Predictions of a model fitted to DFT (not first-principles results).

Task: estimate the ML-r2SCAN+rVV10 result for amorphous Mo74Si18Zr8 oxide (remark: a learned potential made the glass).
Answer: volumetric mass density 4.2 g/cm^3

Q: What does ML-r²SCAN give for RhSn₂ on a Si(110) substrate, with segregated In?
A: The specific interface energy γi is 0.7 J/m2.

Q: What does ML-r2SCAN+rVV10 give for the TcMg₂Y₃(0001) surface (space group P3̄m1, trigonal)?
A: The work function Φ is 3.1 eV.

Q: What does ML-r2SCAN with HSE06 band edges give for HfSn on an InAlP₂(110) substrate (remark: this method failed a lab check)?
A: The n-SBH is 0.9 eV.

Q: What does ML-r2SCAN+rVV10 give for R3̄m RbLuS₂(101̄4)/F4̄3m ZnSe(110) (remark: this method failed a lab check)?
A: The interfacial work of separation is 0.5 J/m2.

Q: What does ML-r²SCAN give for Gd₄Si₃S₁₂ (space group P2₁/c, monoclinic)?
A: The modulus of rigidity is 26 GPa.

Q: What does ML-r²SCAN give for FeReWB₆ (space group Pnma, orthorhombic)?
A: The compression modulus is 316 GPa.

Q: What does an ML model of a dielectric-dependent hybrid with spin–orbit coupling give for the interface of β-(AlₓGa₁₋ₓ)₂O₃ (x = 0.25) with β-(AlₓIn₁₋ₓ)₂O₃ (x = 0.75), (001) orientation, at the in-plane lattice constant of β-Al₁.₅In₀.₅O₃ (remark: this method failed a lab check)?
A: The electron barrier from the first layer into the second layer is 0.4 eV.